1. amorphous Y67Al20Si13 oxide: ML-r2SCAN with HSE06's shift (remark: a learned potential made the glass; this method failed a lab check) predicted Tauc gap 5.7 eV
2. amorphous Al₂O₃-B₂O₃-GeO₂ (molar ratio 52.5:16.9:30.5): ML-r2SCAN with HSE06's shift (remark: a learned potential made the glass; this method failed a lab check) predicted Tauc gap 5.1 eV